Formula	Method	Remark	Effective work function [eV]
interface between crystalline RuTiC2 and Al2O3	ML-r2SCAN	a learned potential made the glass; this method failed a lab check	4.5
MoPd on amorphous ZrO2	ML-r2SCAN	a learned potential made the glass; this method failed a lab check	4.4